These calculated values have been blurred a little, so none is exact

Q: What does approximate HSE06 give for the first-neighbour pair formed by substitutional N on the O site and the Al-on-In substitution in bixbyite In2O3?
A: The +2/+1 charge-state transition energy above the VBM is 2.21 eV.

Q: What does approximate r2SCAN give for S substituting Se and migrating via a Se vacancy in charge state +2 in ZnSe in F-43m (zinc-blende)?
A: The activation energy for migration (in all three dimensions) is 1.86 eV.

Task: estimate the approximate HSE06 result for a nearest-neighbor pair of substitutional indium on the gallium sublattice and an As_N substitution in wurtzite GaN.
Answer: binding energy with pair and constituents neutral -0.21 eV

Task: estimate the approximate r2SCAN result for Cu migration by the interstitial mechanism in WS2 in P63/mmc (bulk 2H, charge +1).
Answer: activation energy for migration (within the (0 0 1) plane) 0.23 eV

Task: estimate the approximate HSE06 result for a Sn_Hf substitution paired with yttrium in place of one hafnium atom in monoclinic HfO2.
Answer: binding energy evaluated at the conduction band's bottom -0.44 eV

Q: What does approximate HSE06 give for a nearest-neighbor pair of Ta replacing a Zr atom and Mg in place of one Zr atom in monoclinic ZrO2?
A: The binding energy of the pair in charge state -1 is 0.45 eV.

Q: What does approximate HSE06 give for the P_Si-C_i pair in Si-I?
A: The charge-neutral pair binding energy is 1.23 eV.

Q: What does approximate HSE06 give for the Ti-on-Si substitution in the first coordination shell of the Sc-on-Si substitution in 4H-SiC?
A: The transition level above valence band (0/-1) is -0.25 eV.